Machine-learning estimates, not calculations

monoclinic HfO2 [P21/c], As on Hf's site next to Ta on Hf's site by ML-HSE06 (remark: shallow levels aren't counted) → ε(2+/0) − E_v 3.1 eV